| crystal | symmetry | functional | lattice vibrational free energy at 50 K [meV atom⁻¹] |
|---|---|---|---|
| As₂Ga₂Lu₂O₉ | Pbam, #55 | ML-r²SCAN | 65.1 |
| La₂₄Pd₇Ru₄₉ | Cm, #8 | ML-r²SCAN | 22.2 |
| Pt₂S₁₄Zn₁₅ | P2₁/c, #14 | ML-r²SCAN | 35.2 |
| Hf₂La₂O₅S₂ | P2/c, #13 | ML-r2SCAN+rVV10 | 53.2 |
| ZnSnO3 | R-3 | ML-r²SCAN | 64.0 |
| BeHgSe₂ | Pna2₁, #33 | ML-r²SCAN | 36.0 |
| TlRu2O6 | P-31m | ML-r²SCAN | 64.6 |
| BrCa₄HN₂ | R3̄m, #166 | ML-r²SCAN | 54.9 |
| GaInS₃ | C2/m, #12 | ML-r2SCAN+rVV10 | 38.3 |
| FeO₃V | R3̄, #148 | ML-r²SCAN | 67.6 |
| Al₂BaSe₂Te₂ | P1̄, #2 | ML-r2SCAN+rVV10 | 28.3 |
| Ba3Ga2O6 | I4/mmm | ML-r²SCAN | 48.4 |